# Values estimated by a neural network for materials that may not exist

Within ML-r2SCAN, SrMgAl2Sn [I4mm] is found to have a minimum Drude plasma frequency over polarization directions of 2.41 eV.

BeCuPd<sub>2</sub> [P4/mmm, no. 123] was studied in ML-r2SCAN, where its minimum Drude plasma frequency over polarization directions equals 5.95 eV.

Within ML-r2SCAN, Ir<sub>2</sub>BaGe<sub>2</sub> [C2/c, no. 15] is found to have a minimum Drude plasma frequency over polarization directions of 1.88 eV.

Within ML-r2SCAN, MgZrLa<sub>2</sub> [P4/mmm, no. 123] is found to have a minimum Drude plasma frequency over polarization directions of 3.08 eV.

Bi<sub>7</sub>Pt<sub>2</sub>Ba<sub>3</sub> [P2/m, no. 10] was studied in ML-r²SCAN+rVV10, where its minimum Drude plasma frequency over polarization directions equals 2.42 eV.

Nb2TaCo9 [P4/mmm] was studied in ML-r2SCAN, where its minimum Drude plasma frequency over polarization directions equals 3.42 eV.

Within ML-r2SCAN, Sn5As [Cmmm] is found to have a minimum Drude plasma frequency over polarization directions of 7.70 eV.

Within ML-r2SCAN, Zn<sub>4</sub>AuY<sub>5</sub> [P4/mmm, no. 123] is found to have a minimum Drude plasma frequency over polarization directions of 3.18 eV.

Ir4Al3 [R-3m] was studied in ML-r2SCAN, where its minimum Drude plasma frequency over polarization directions equals 5.14 eV.

Within ML-r2SCAN, Pd<sub>11</sub>Sc<sub>3</sub> [Immm, no. 71] is found to have a minimum Drude plasma frequency over polarization directions of 3.04 eV.

Ca<sub>2</sub>Bi [Immm, no. 71] was studied in ML-r2SCAN, where its minimum Drude plasma frequency over polarization directions equals 1.14 eV.

Within ML-r2SCAN, YAg5Al7 [Imm2] is found to have a minimum Drude plasma frequency over polarization directions of 4.17 eV.